| crystal | functional | remark | result |
|---|---|---|---|
| InAs0.75Sb0.25/In0.0625Ga0.9375As0.25Sb0.75 on InAs(001) | ML-HSE06 with spin–orbit coupling | this method failed a lab check | conduction band discontinuity ΔEc (positive if higher in In0.0625Ga0.9375As0.25Sb0.75) 0.52 eV |
| junction between InxGa1−xAs (x = 0.4375) and GaP (substrate: GaP(001)) | ML-HSE06 with spin–orbit coupling | this method failed a lab check | conduction band discontinuity ΔEc (positive if higher in GaP) 0.50 eV |
| junction between GaAs1−xPx (x = 0.1875) and InxAl1−xP (x = 0.0625) (substrate: Ge(110)) | ML-HSE06 with spin–orbit coupling | this method failed a lab check | conduction band discontinuity ΔEc (positive if higher in In0.0625Al0.9375P) -0.20 eV |
| junction between In0.125Ga0.875As0.625Sb0.375 and Zn0.6875Cd0.3125S0.125Se0.625Te0.25 (substrate: Hg0.25Mg0.75Se(110)) | ML-HSE06 with spin–orbit coupling | this method failed a lab check | conduction band discontinuity ΔEc (positive if higher in Zn0.6875Cd0.3125S0.125Se0.625Te0.25) 0.17 eV |
| junction between InxGa1−xAs (x = 0.0625) and In0.3125Al0.6875As0.5Sb0.5 (substrate: GaAs(001)) | ML-HSE06 with spin–orbit coupling | this method failed a lab check | conduction band discontinuity ΔEc (positive if higher in In0.3125Al0.6875As0.5Sb0.5) 0.20 eV |
| junction between InxAl1−xP (x = 0.5) and GaAs (substrate: Ge(110)) | ML-HSE06 with spin–orbit coupling | this method failed a lab check | conduction band discontinuity ΔEc (positive if higher in GaAs) -0.11 eV |
| junction between Si1−xGex (x = 0.625) and Ge (substrate: GaAs(001)) | ML-HSE06 with spin–orbit coupling | this method failed a lab check | conduction band discontinuity ΔEc (positive if higher in Ge) 0.16 eV |
| junction between InAs1−xPx (x = 0.0625) and Cd0.1875Mg0.8125S0.4375Se0.5625 (substrate: InP(001)) | ML-HSE06 with spin–orbit coupling | this method failed a lab check | conduction band discontinuity ΔEc (positive if higher in Cd0.1875Mg0.8125S0.4375Se0.5625) 1.01 eV |
| junction between InxGa1−xN (x = 0.125) and In0.125Al0.75Ga0.125N (substrate: GaN(10−10)) | ML-HSE06 with spin–orbit coupling | this method failed a lab check | conduction band discontinuity ΔEc (positive if higher in In0.125Al0.75Ga0.125N) 0.71 eV |
| junction between AlxGa1−xN (x = 0.625) and In0.0625Al0.375Ga0.5625N (substrate: ZnO(0001)) | ML-HSE06 with spin–orbit coupling | this method failed a lab check | conduction band discontinuity ΔEc (positive if higher in In0.0625Al0.375Ga0.5625N) -0.46 eV |
| junction between Hg0.0625Cd0.75Mg0.1875Se0.3125Te0.6875 and AlSb (substrate: MgS0.125Te0.875(001)) | ML-HSE06 with spin–orbit coupling | this method failed a lab check | conduction band discontinuity ΔEc (positive if higher in AlSb) 0.73 eV |
| In0.0625Ga0.9375N/In0.1875Ga0.8125N on GaN(0001) | ML-HSE06 with spin–orbit coupling | this method failed a lab check | conduction band discontinuity ΔEc (positive if higher in In0.1875Ga0.8125N) -0.35 eV |
| junction between In0.3125Ga0.6875As0.5Sb0.5 and GaAs (substrate: GaAs(110)) | ML-HSE06 with spin–orbit coupling | this method failed a lab check | conduction band discontinuity ΔEc (positive if higher in GaAs) 0.19 eV |
| junction between In0.25Al0.625Ga0.125N and AlxIn1−xN (x = 0.375) (substrate: GaN(0001)) | ML-HSE06 with spin–orbit coupling | this method failed a lab check | conduction band discontinuity ΔEc (positive if higher in Al0.375In0.625N) -0.82 eV |
| junction between InxGa1−xP (x = 0.9375) and InAs (substrate: GaAs(110)) | ML-HSE06 with spin–orbit coupling | this method failed a lab check | conduction band discontinuity ΔEc (positive if higher in InAs) -0.46 eV |
| junction between InAs1−xPx (x = 0.9375) and In0.25Al0.6875Ga0.0625As (substrate: InP(001)) | ML-HSE06 with spin–orbit coupling | this method failed a lab check | conduction band discontinuity ΔEc (positive if higher in In0.25Al0.6875Ga0.0625As) 0.52 eV |
| junction between GaSb and In0.625Al0.1875Ga0.1875As0.875Sb0.125 (substrate: GaSb(110)) | ML-HSE06 with spin–orbit coupling | this method failed a lab check | conduction band discontinuity ΔEc (positive if higher in In0.625Al0.1875Ga0.1875As0.875Sb0.125) -0.78 eV |
| junction between Ge1−xSnx (x = 0.125) and InxAl1−xP (x = 0.5) (substrate: Si(001)) | ML-HSE06 with spin–orbit coupling | this method failed a lab check | conduction band discontinuity ΔEc (positive if higher in In0.5Al0.5P) 0.03 eV |
| junction between AlxGa1−xAs (x = 0.6875) and AlxGa1−xAs (x = 0.75) (substrate: Si0.5Ge0.5(001)) | ML-HSE06 with spin–orbit coupling | this method failed a lab check | conduction band discontinuity ΔEc (positive if higher in Al0.75Ga0.25As) -0.02 eV |
| junction between InAs and In0.4375Al0.4375Ga0.125As (substrate: InP(001)) | ML-HSE06 with spin–orbit coupling | this method failed a lab check | conduction band discontinuity ΔEc (positive if higher in In0.4375Al0.4375Ga0.125As) 0.62 eV |
| junction between Al0.125Ga0.875As0.5625Sb0.4375 and In0.375Al0.1875Ga0.4375As (substrate: InP(001)) | ML-HSE06 with spin–orbit coupling | this method failed a lab check | conduction band discontinuity ΔEc (positive if higher in In0.375Al0.1875Ga0.4375As) -0.29 eV |
| junction between In0.125Al0.875As0.75P0.25 and GaAs1−xPx (x = 0.3125) (substrate: CdS(110)) | ML-HSE06 with spin–orbit coupling | this method failed a lab check | conduction band discontinuity ΔEc (positive if higher in GaAs0.6875P0.3125) -0.44 eV |
| junction between Al0.125Ga0.875As0.375P0.625 and AlxGa1−xAs (x = 0.375) (substrate: GaAs(001)) | ML-HSE06 with spin–orbit coupling | this method failed a lab check | conduction band discontinuity ΔEc (positive if higher in Al0.375Ga0.625As) 0.12 eV |
| junction between InAs1−xPx (x = 0.375) and GaSb (substrate: InAs0.625Sb0.375(001)) | ML-HSE06 with spin–orbit coupling | this method failed a lab check | conduction band discontinuity ΔEc (positive if higher in GaSb) 0.60 eV |
| junction between AlxGa1−xN (x = 0.125) and Mg0.25Cd0.125Zn0.625O (substrate: ZnO(10−10)) | ML-HSE06 with spin–orbit coupling | this method failed a lab check | conduction band discontinuity ΔEc (positive if higher in Mg0.25Cd0.125Zn0.625O) -0.42 eV |
| In0.875Ga0.125As/InAs0.375P0.625 on InP(001) | ML-HSE06 with spin–orbit coupling | this method failed a lab check | conduction band discontinuity ΔEc (positive if higher in InAs0.375P0.625) 0.28 eV |
| Hg0.3125Mg0.6875S/Al0.5Ga0.5As0.6875P0.3125 on ZnS0.0625Se0.8125Te0.125(110) | ML-HSE06 with spin–orbit coupling | this method failed a lab check | conduction band discontinuity ΔEc (positive if higher in Al0.5Ga0.5As0.6875P0.3125) 0.71 eV |
| junction between Ge and Si1−xGex (x = 0.28125) (substrate: GaAs(110)) | ML-HSE06 with spin–orbit coupling | this method failed a lab check | conduction band discontinuity ΔEc (positive if higher in Si0.71875Ge0.28125) -0.28 eV |
| junction between Al0.1875Ga0.8125As0.375Sb0.625 and Al0.125Ga0.875As0.1875Sb0.8125 (substrate: InP(001)) | ML-HSE06 with spin–orbit coupling | this method failed a lab check | conduction band discontinuity ΔEc (positive if higher in Al0.125Ga0.875As0.1875Sb0.8125) 0.10 eV |
| junction between GaP and AlxGa1−xP (x = 0.9375) (substrate: GaAs(001)) | ML-HSE06 with spin–orbit coupling | this method failed a lab check | conduction band discontinuity ΔEc (positive if higher in Al0.9375Ga0.0625P) -0.31 eV |
| junction between Si1−xGex (x = 0.5) and Si1−xGex (x = 0.125) (substrate: Ge0.96875Sn0.03125(001)) | ML-HSE06 with spin–orbit coupling | this method failed a lab check | conduction band discontinuity ΔEc (positive if higher in Si0.875Ge0.125) -0.34 eV |
| junction between In0.4375Al0.3125Ga0.25P and AlxGa1−xAs (x = 0.875) (substrate: GaP(001)) | ML-HSE06 with spin–orbit coupling | this method failed a lab check | conduction band discontinuity ΔEc (positive if higher in Al0.875Ga0.125As) -0.12 eV |